Output of a DFT surrogate.

Compound	Space group	Case	Theory	Remark	Result
In(001) [I4/mmm] grown on ScGe2(010) [Cmcm], coincidence cell 3	-	-	ML-r²SCAN+rVV10	this method failed a lab check	ideal work of separation 1.67 J/m2
Li(110) on top of LiTaO3(10−10) (lithium niobate type)	-	-	ML-r²SCAN+rVV10	this method failed a lab check	ideal work of separation 1.36 J/m2
Co6 Ir1 Rh1	P-6m2, No. 187	(10-11) surface	ML-r²SCAN	-	surface energy 2.45 J/m2
Cr12 Cs4 Ni8 O48 Rb1 Tl3	R3, No. 146	-	ML-r²SCAN+U+rVV10 and HSE06	-	static dielectric constant 8.9
amorphous As57Sb12Si14Hf17	-	-	ML-r²SCAN with HSE06's shift	a learned potential made the glass; this method failed a lab check	estimated Tauc gap energy E_T 1.32 eV
monolayer Bi2Se3 on NbC(100)	-	-	ML-r²SCAN+rVV10	-	unrelaxed work of adhesion 0.66 J/m2
I in Ta at 700 K	-	-	ML-r²SCAN	-	grain-boundary segregation free energy ΔG_seg -1.23 eV
amorphous 91Ga2O3-9Ta2O5 (mol%)	-	-	ML-r²SCAN	a learned potential made the glass	energy of formation -2.33 eV atom⁻¹
Ge3 Sb2 Si1 Te19 V8	P-1, No. 2	-	ML-r²SCAN+rVV10	-	G 26.5 GPa
amorphous 67.5SiO2-17.2B2O3-15.2Na2O (mol%)	-	-	ML-r²SCAN+rVV10	a learned potential made the glass	Young modulus 44.6 GPa
Mg1 Mn1 O3	R-3, No. 148	(0001) surface	ML-r²SCAN	-	surface energy 1.10 J/m2
β-Al0.5In0.5GaO3/β-AlIn0.25Ga0.75O3 on β-Ga2O3(−201)	-	-	an ML model of a dielectric-dependent hybrid + SOC	this method failed a lab check	conduction-band offset (β-AlIn0.25Ga0.75O3 minus β-Al0.5In0.5GaO3) 0.53 eV